Estimates, from a fitted model

# ML-estimated band-gap energy [eV]; ML-estimated formation enthalpy [eV atom⁻¹]
Al2Zn2O5, 5.2, -2.7
LaFe3Br12, 2.0, -1.1
SrBiSe3, 0.71, -1.1
Ba3Lu2Mo3Br2O14, 3.5, -2.8
K0.05Na0.45GePb1.75S4, 2.1, -0.59
Ge0.9In0.1S, 1.6, -0.35
K0.25Na0.75BiSe2 (R-3m, No. 166), 0.78, -0.72
Ho5AgS8, 2.3, -2.1
BaEuSiSe4, 2.3, -1.7
In5Sb3GeTe, 0.26, -0.16
InAs0.9P0.1O4, 4.1, -1.8
Cu1.86Ca0.14O, 2.2, -0.75
CsPrZnSe3, 2.5, -1.6
Ba4LiIn5Se12, 2.2, -1.4
RbEr2SbS7, 2.2, -1.4
CuH4C5O0.4S0.6N3, 2.4, 0.05